Estimates for ideal, clean interfaces

MnGa(001) covered by NbIr(101); ML-r2SCAN+rVV10; ideal work of separation 4.28 J/m^2
Sr$_{2}$Nb$_{5}$O$_{9}$(001) covered by TiAl(101); ML-r2SCAN+rVV10; ideal work of separation 1.84 J/m^2